Estimated by a model fitted to DFT

orthorhombic La2TiO5(001) covered by orthorhombic SrNbO3(100)
functional: ML-predicted r2SCAN+rVV10
remark: this method failed a lab check: work of separation
work of separation: 1.89 J/m²

rhombohedral Y2C(0001) covered by tetragonal TiAl(001)
functional: ML-predicted r2SCAN+rVV10
work of separation: 2.79 J/m²

cubic BaO(100) covered by cubic CeO2(110)
functional: ML-predicted r2SCAN+rVV10
work of separation: 0.8 J/m²

P-1 Te3SeO8(001) on P3121 Se(10-10)
functional: ML-predicted r2SCAN+rVV10
work of separation: 0.19 J/m²

C2/c Cu6Sn5(100) on Pm-3m Ni3Ge(110)
functional: ML-predicted r2SCAN+rVV10
work of separation: 3.26 J/m²

cubic ZrRu(110) covered by cubic ThRh3(110)
functional: ML-predicted r2SCAN+rVV10
work of separation: 4.51 J/m²

I-42d SiO2(101) on P63/mmc Na3P(10-10)
functional: ML-predicted r2SCAN+rVV10
work of separation: 2.31 J/m²

orthorhombic ScGe(010) covered by cubic RhSi(110)
functional: ML-predicted r2SCAN+rVV10
work of separation: 2.24 J/m²

tetragonal MgF2(100) covered by orthorhombic ScSi(001)
functional: ML-predicted r2SCAN+rVV10
remark: this method failed a lab check: work of separation
work of separation: 0.69 J/m²

tetragonal MgAs4(100) covered by cubic HoS(100)
functional: ML-predicted r2SCAN+rVV10
remark: this method failed a lab check: work of separation
work of separation: 1.03 J/m²

Fm-3m Al(111) on I4/mmm Na2HgO2(001)
functional: ML-predicted r2SCAN+rVV10
remark: this method failed a lab check: work of separation
work of separation: 1.06 J/m²

cubic Cu(100) covered by cubic TbZn(111)
functional: ML-predicted r2SCAN+rVV10
work of separation: 2.73 J/m²